Machine-learning estimates, not calculations

Within ML-predicted r2SCAN+rVV10, Li(110) on N-ended Ta2N(0001) (ε-Fe2N structure) (remark: this method has passed no lab check, and failed one on pairs that react) is found to have a work of separation of 2.8 J/m².
Pmmn TaNi3(010) on F-43m TmNiSb(110) was studied in ML-predicted r2SCAN+rVV10 (remark: this method failed a lab check: work of separation), where its work of separation equals 3.4 J/m².
Within ML-predicted r2SCAN+rVV10, tantalum disilicide (0001)/zirconium(0001) is found to have a work of separation of 4.3 J/m².
LaPb$_3$(100)/lanthanum tristannide (111) was studied in ML-predicted r2SCAN+rVV10, where its work of separation equals 1.4 J/m².